Machine-learning estimates, not calculations

Al(001) on Ni2B(112) (CuAl2 structure) by estimated r²SCAN+rVV10 (remark: this method has passed no lab check, and failed one on pairs that react) => interfacial work of separation 3.84 J/m^2
cubic VTc(111) on hexagonal ZrTe(10-10) by estimated r²SCAN+rVV10 => interfacial work of separation 2.27 J/m^2
Fddd RuAl2(001) on Pm-3m SrTiO3(110) by estimated r²SCAN+rVV10 => interfacial work of separation 1.34 J/m^2
orthorhombic Ir₂Si(001) on orthorhombic Sr₂Ge(100) by estimated r²SCAN+rVV10 (remark: this method failed a lab check: work of separation) => interfacial work of separation 2.05 J/m^2